Estimates for ideal, clean interfaces

* I4/mcm W2B(211) on P4/nmm BiOI(001): surrogate r2SCAN+rVV10 (remark: this method failed a lab check: work of separation) interface separation energy 0.74 J m⁻²
* R-3m RbHoS2(0001) on I4/mmm Ba2ZnN2(110): surrogate r2SCAN+rVV10 interface separation energy 0.31 J m⁻²
* orthorhombic LaRh(010)/tetragonal Nb3B2(111): surrogate r2SCAN+rVV10 interface separation energy 2.53 J m⁻²
* bcc Cr(110)/cubic ZrB12(110): surrogate r2SCAN+rVV10 interface separation energy 5.25 J m⁻²
* B27-TiB(001)/tetragonal AgGaS2(110): surrogate r2SCAN+rVV10 (remark: this method failed a lab check: work of separation) interface separation energy 2.59 J m⁻²
* cubic SrTiO3(100)/cubic YNiBi(110): surrogate r2SCAN+rVV10 interface separation energy 1.53 J m⁻²
* hexagonal Mg(0001)/cubic YIr2(111): surrogate r2SCAN+rVV10 interface separation energy 2.78 J m⁻²
* Pm-3m TbHg(100) on Pnma NiSi(001): surrogate r2SCAN+rVV10 interface separation energy 3.5 J m⁻²